Machine-learning estimates, not calculations

P42/mnm IrO2(101) on Pnma FeB(001) | surrogate r2SCAN+rVV10 | work of separation 3.33 J/m²
SiO₂(100) (P4₁2₁2) with a SrZn₂As₂(101̄1) (P3̄m1) overlayer | surrogate r2SCAN+rVV10 | work of separation 1.74 J/m²
Nb₂AlC(0001) (P6₃/mmc) with a Co₂Al₉(101) (P2₁/c) overlayer | surrogate r2SCAN+rVV10 | work of separation 4.43 J/m²
Sr₄P₂O(110) (I4/mmm) with a Cu(111) (Fm3̄m) overlayer | surrogate r2SCAN+rVV10 (remark: this method failed a lab check: work of separation) | work of separation 0.88 J/m²
F-43m AlAs(110) on I-42d ZnGeP2(101) | surrogate r2SCAN+rVV10 | work of separation 1.03 J/m²
NiSb₂(010) (Pnnm) with a TaN(112̄0) (P6̄m2) overlayer | surrogate r2SCAN+rVV10 | work of separation 2.55 J/m²
Ta₂B(001) (I4/mcm) with a MnPd(001) (P4/mmm) overlayer | surrogate r2SCAN+rVV10 | work of separation 4.59 J/m²
TlSbTe₂(101̄4) (R3̄m) with a RuO₂(100) (P4₂/mnm) overlayer | surrogate r2SCAN+rVV10 (remark: this method failed a lab check: work of separation) | work of separation 1.02 J/m²
RbLuSe₂(0001) (R3̄m) with a Ni₃Sn₄(201̄) (C2/m) overlayer | surrogate r2SCAN+rVV10 (remark: this method failed a lab check: work of separation) | work of separation 0.47 J/m²
Ti₂InN(0001) (P6₃/mmc) with a MnIr(110) (P4/mmm) overlayer | surrogate r2SCAN+rVV10 | work of separation 5.18 J/m²
PdSi(101) (Pnma) with a Ta₂GaC(0001) (P6₃/mmc) overlayer | surrogate r2SCAN+rVV10 | work of separation 4 J/m²
Cu₁₅Si₄(100) (I4̄3d) with a Pd₂B(010) (Pnnm) overlayer | surrogate r2SCAN+rVV10 | work of separation 2.91 J/m²